compound, theory, remark, barrier height for electrons going from Ba0.5Pb0.5SnO3 to BiAl0.25Sc0.75O3 [eV]
Ba0.5Pb0.5SnO3/BiAl0.25Sc0.75O3 on SrZr0.5Sn0.5O3(001), an ML model of a dielectric-dependent hybrid+SOC, this method failed a lab check, 1.02